According to ML-DFT-r2SCAN, NbMnPt2 [P4/mmm] has a light transmittance τv of a 10 nm layer of 11 %.
According to ML-DFT-r2SCAN, AuPtSn4 [P4/mmm] has a light transmittance τv of a 10 nm layer of 19 %.
At the ML-r²SCAN+rVV10 level, Ba2CuNP [Pmmn] shows a light transmittance τv of a 10 nm layer of 55 %.
At the ML-DFT-r2SCAN level, MgGaCoIr [F-43m] shows a light transmittance τv of a 10 nm layer of 25 %.
At the ML-DFT-r2SCAN level, Zr9Al2Ga [P4/mmm] shows a light transmittance τv of a 10 nm layer of 19 %.
According to ML-DFT-r2SCAN, Co2Si3 [Pnma] has a light transmittance τv of a 10 nm layer of 23 %.
According to ML-DFT-r2SCAN, MgZr3Cu2P3 [R-3m] has a light transmittance τv of a 10 nm layer of 30 %.
According to ML-DFT-r2SCAN, La2RhMnGa [P21/m] has a light transmittance τv of a 10 nm layer of 24 %.
At the ML-DFT-r2SCAN level, Ni3B2PtRh5 [Pm] shows a light transmittance τv of a 10 nm layer of 19 %.
According to ML-DFT-r2SCAN, Y6Zn3Ga3Fe2Ru2 [Cmcm] has a light transmittance τv of a 10 nm layer of 25 %.
According to ML-DFT-r2SCAN, TiBePd [C2/m] has a light transmittance τv of a 10 nm layer of 23 %.
According to ML-DFT-r2SCAN, Sc4Cu3Si [R-3m] has a light transmittance τv of a 10 nm layer of 35 %.
According to ML-DFT-r2SCAN, Zr4Rh3Pd [P4/mmm] has a light transmittance τv of a 10 nm layer of 45 %.
At the ML-DFT-r2SCAN level, Zr3Si2Pd3Ru24 [P2/c] shows a light transmittance τv of a 10 nm layer of 11 %.
According to ML-DFT-r2SCAN, Mg14Al3Pd7Au42 [Pm] has a light transmittance τv of a 10 nm layer of 35 %.
According to ML-DFT-r2SCAN, V2Co3Au2 [R-3m] has a light transmittance τv of a 10 nm layer of 14 %.